Output of a DFT surrogate for possibly hypothetical materials (not calculations)

Ba2MgCuAs2F2 (space group P-4m2)
functional: ML-DD-r²SCANH with spin-orbit coupling
estimated band gap: 0.79 eV

KSr4P3 (space group P4/mmm)
functional: ML-hybrid DFT (HSE06)
estimated band gap: 1.56 eV

BiCs2ClBr6 (space group Im-3, #204)
functional: ML-hybrid DFT (HSE06)
estimated band gap: 1.74 eV

Nb3OI4Cl3 (space group P3m1, #156)
functional: ML-HSE06+D3
estimated band gap: 1.55 eV

Tl2AsOF5 (space group I4mm, #107)
functional: ML-hybrid DFT (HSE06)
estimated band gap: 4.50 eV

OsTaB (space group Pmma, #51)
functional: ML-hybrid DFT (HSE06)
estimated band gap: 0.00 eV

potassium metaantimonate (space group R-3c, #167)
functional: ML-hybrid DFT (HSE06)
estimated band gap: 3.27 eV

NpMnNa2Cl8 (space group P2/m, #10)
functional: ML-hybrid DFT (HSE06)
estimated band gap: 2.39 eV

barium aluminate (space group P63, #173)
functional: ML-hybrid DFT (HSE06)
estimated band gap: 5.81 eV

Zn29H4 (space group P-3m1, #164)
functional: ML-hybrid DFT (HSE06)
estimated band gap: 0.00 eV

HfBi2Br2 (space group R-3m, #166)
functional: ML-HSE06+D3
estimated band gap: 0.00 eV

Tl4Ge2Bi3SCl19 (space group P3m1, #156)
functional: ML-hybrid DFT (HSE06)
estimated band gap: 2.83 eV

Cr6Sr2O11 (space group C2, #5)
functional: ML-hybrid DFT (HSE06)
estimated band gap: 3.59 eV

Na6ZnHg2Te6 (space group C2)
functional: ML-G0W0 with spin-orbit coupling
estimated band gap: 2.05 eV

Fe6Ga3Y2LaCa6O21 (space group P21/c, #14)
functional: ML-hybrid DFT (HSE06)
estimated band gap: 2.38 eV

Sr3In2Cu2Sn9As7 (space group P-3m1)
functional: ML-hybrid DFT (HSE06)
estimated band gap: 0.00 eV

AuPd5Ge (space group P4/mmm, #123)
functional: ML-hybrid DFT (HSE06)
estimated band gap: 0.00 eV

C13H16O4S (space group C2/m, #12)
functional: ML-hybrid DFT (HSE06)
estimated band gap: 4.70 eV

PbV3Tl3Cs3S10 (space group P-1, #2)
functional: ML-hybrid DFT (HSE06)
estimated band gap: 1.96 eV

NpRhNdO (space group P4/nmm, #129)
functional: ML-hybrid DFT (HSE06)
remark: 4f levels left out
estimated band gap: 0.00 eV

SiO4S (space group Pna21, #33)
functional: ML-hybrid DFT (HSE06)
estimated band gap: 6.53 eV

K2FrSb (space group Fm-3m, #225)
functional: ML-HSE06 with spin-orbit coupling
estimated band gap: 1.27 eV

CoMnVTi (space group P-6m2, #187)
functional: ML-hybrid DFT (HSE06)
estimated band gap: 0.00 eV

Mn3Zr12PdPb16O48 (space group P1, #1)
functional: ML-hybrid DFT (HSE06)
estimated band gap: 2.02 eV

C12H15BN2 (space group P21/m, #11)
functional: ML-hybrid DFT (HSE06)
estimated band gap: 3.90 eV

Sr2CrO3I (space group P4/nmm)
functional: ML-hybrid DFT (HSE06)
estimated band gap: 3.45 eV

ErRb5Ge4O12 (space group P-62m, #189)
functional: ML-hybrid DFT (HSE06)
remark: 4f levels left out
estimated band gap: 5.01 eV

CaMgP (space group I4/mmm)
functional: ML-hybrid DFT (HSE06)
estimated band gap: 0.23 eV

WCrULa2O12 (space group Pm, #6)
functional: ML-GW (G₀W₀@r²SCAN)
estimated band gap: 4.49 eV

Fe3MnCs5F18 (space group Fmmm, #69)
functional: ML-hybrid DFT (HSE06)
estimated band gap: 3.53 eV

Si5BiN5O8 (space group P21)
functional: ML-HSEsol
estimated band gap: 3.99 eV

La2Cs3Fr3Cl12 (space group C2/c, #15)
functional: ML-hybrid DFT (HSE06)
estimated band gap: 6.02 eV